Estimates, from a fitted model

For each compound: ML-estimated ionization energy IE [eV]; ML-estimated compression modulus [GPa]; ML-estimated thermal conductivity [W/(m K)]
TaNa₄F₉ 9.11, 37.0, 1.36
MgKGeCl₅ 7.28, 17.0, 0.89
CsI₀.₉₆Br₀.₀₄ 6.22, 12.6, 0.91
SnGeH₅Br₃N₂ 6.01, 12.7, 1.01
HgMn₂Cl₆ 7.55, 21.4, 1.16
germanous oxide 5.73, 39.6, 6.4
FeKCs₃Br₆ 4.84, 14.7, 0.53
aluminium(II) oxide 5.68, 127, 22.5